Estimated by a model fitted to DFT

## theta-Al2O3 (C2/m), vacancy of O next to interstitial C
ML-predicted DFT-HSE06 results
remark: shallow levels aren't counted
transition level above valence band (+2/+1): 2.77 eV

## alpha-quartz SiO2 (P3221), Li on Si's site next to Sr on Si's site
estimated DFT-HSE06 results
remark: shallow levels aren't counted
transition level above valence band (-2/-3): 4.83 eV